Calculated results with some random noise added

Compound & Space group & System & Method & Remark & Result \\
\hline
4H-SiC & - & Sc–Be defect pair (Sc_{Si}–Be_{Si}) & approximate HSE06 & Be_Si–Sc_Si can rearrange into a lower defect & binding energy (positive if they attract) (Be_Si(-2) + Sc_Si(-1) → Be_Si–Sc_Si(-3)) -0.4 eV \\
alpha-GaN & - & Mg–C defect pair (Mg_{Ga}–C_{N}) & approximate HSE06 & - & transition level above valence band (+2/-1) 0.47 eV \\
orthorhombic HfO2 & No. 29 & Y substitutional on Hf (Y_{Hf}) & approximate HSE06 & - & transition level above valence band (0/-1) 0.72 eV \\
rhombohedral Al2O3 & No. 167 & Li diffusing interstitially, corundum, q=+1 & approximate r2SCAN & - & migration barrier (within the (0 0 1) plane) 2.12 eV \\